Estimated by a model fitted to DFT

gallium arsenide, interstitial vanadium next to interstitial Be / ML-estimated HSE06 / binding energy (> 0 is attractive) for (Be_i–vanadium_i)^{•} formed from Be_i^{×} + vanadium_i^{•} 0.87 eV
zinc selenide, vacancy–Al defect pair (v_Zn–Al_Zn) / surrogate HSE06 (remark: shallow levels aren't counted) / (1+/0) CTL below the CBM 2.09 eV
germanium, Ni–Sb defect pair (Ni_i–Sb_Ge) / surrogate HSE06 / binding energy (> 0 is attractive) for neutral pair from neutral constituents -0.07 eV
silicon, diffusion of the Re_Si-v_Si complex, q=0 / ML-predicted r2SCAN / migration barrier 1.87 eV
zinc-blende GaP [F-43m], Si on P's site next to interstitial C / ML-HSE06 / binding energy (> 0 is attractive) for neutral pair from neutral constituents 1.69 eV
β-gallium(III) oxide, Si–B defect pair (Si_Ga–B_Ga) / ML-estimated HSE06 / binding energy (> 0 is attractive) for (B_Ga–Si_Ga)^{•} formed from B_Ga^{×} + Si_Ga^{•} 0.07 eV
ZrSiO4 [I41/amd], Ga on Si's site next to P on Si's site / estimated HSE06 (remark: shallow levels aren't counted) / (1+/0) CTL above the VBM 0.46 eV
wurtzite beryllium oxide [P63mc], vacancy–N defect pair (v_O–N_O) / surrogate HSE06 / binding energy (> 0 is attractive) for Fermi level at the conduction band minimum -2.34 eV
h-boron nitride, Fe–In defect pair (Fe_i–In_B) / ML-predicted HSE06 (remark: shallow levels aren't counted) / (0/1−) CTL above the VBM 4.48 eV
magnesium oxide, Re–Ga defect pair (Re_Mg–Ga_Mg) / surrogate HSE06 / binding energy (> 0 is attractive) for (Ga_Mg–Re_Mg)^{•} formed from Ga_Mg^{•} + Re_Mg^{×} 0.16 eV
gallium antimonide, Cu–Sn defect pair (Cu_i–Sn_Ga) / ML-estimated HSE06 (remark: shallow levels aren't counted) / (2+/0) CTL above the VBM 0.65 eV
3C-SiC [F-43m], H on C's site next to La on Si's site / ML-predicted HSE06 / binding energy (> 0 is attractive) for (H_C–La_Si)^{•} formed from H_C^{•} + La_Si^{×} 2.97 eV
monoclinic HfO2 [P21/c], interstitial Li next to interstitial N / ML-estimated HSE06 / binding energy (> 0 is attractive) for (Li_i–N_i)′′ formed from Li_i^{•} + N_i′′′ 1.29 eV
indium phosphide, Li–O defect pair (Li_i–O_P) / estimated HSE06 / binding energy (> 0 is attractive) for Fermi level at the valence band maximum -0.16 eV
zinc oxide, C–Mo defect pair (C_i–Mo_Zn) / ML-estimated HSE06 / binding energy (> 0 is attractive) for neutral pair from neutral constituents 0.76 eV
monoclinic ZrO2 [P21/c], Se on O's site next to a vacancy of Zr / surrogate HSE06 / binding energy (> 0 is attractive) for (Se_O–v_Zr)′′′′ formed from Se_O^{×} + v_Zr′′′′ 1.63 eV
aluminum nitride, Zn–Si defect pair (Zn_Al–Si_N) / ML-HSE06 / binding energy (> 0 is attractive) for Fermi level at the conduction band minimum -0.35 eV
IGZO [P2/m], F–Be defect pair (F_O–Be_In), chemically ordered alloy / ML-predicted HSE06 (remark: shallow levels aren't counted) / (2+/1+) CTL below the CBM 2.91 eV
HZO [Pc], Cu–Sb defect pair (Cu_i–Sb_Zr), chemically ordered alloy / ML-HSE06 (remark: shallow levels aren't counted) / (0/2−) CTL below the CBM 0.74 eV
rhombohedral lithium tantalate, migration of the As interstitial, q=-1 / ML-estimated r2SCAN / migration barrier 0.73 eV
bixbyite indium(III) oxide [Ia-3], Ni–C defect pair (Ni_i–C_O) / surrogate HSE06 (remark: shallow levels aren't counted) / (7+/6+) CTL above the VBM 0.52 eV
tetragonal SrTiO3 [I4/mcm], Sr on Ti's site next to interstitial Ni / ML-HSE06 (remark: shallow levels aren't counted) / (4+/3+) CTL above the VBM 0.44 eV
theta-Al2O3 [C2/m], Cl on O's site next to O on Al's site / ML-HSE06 / binding energy (> 0 is attractive) for (Cl_O–O_Al)^{×} formed from Cl_O^{•} + O_Al′ 2.64 eV
cubic BAs [F-43m], B on As's site next to P on As's site / estimated HSE06 / binding energy (> 0 is attractive) for Fermi level in the middle of the gap 0.07 eV